compound & symmetry & functional & absorption of a small sphere in water (700 to 1350 nm) [μm²/μm³] \\
\hline
Y2Sc3Cu2Ag2 & Fmm2 & ML-r2SCAN meta-GGA & 6.04 \\
Al$_{2}$GaAg$_{6}$Sn$_{9}$Pt$_{14}$ & P-31c, trigonal & ML-r2SCAN meta-GGA & 5.08 \\